Values estimated by a neural network (not first-principles results).

ML-r²SCAN+rVV10 with HSE06 band edges run on P63/mmc Ti3Al(10-10) on Pnma BaCl2(001) (remark: this method failed a lab check) finished: Schottky barrier height for holes = 4.9 eV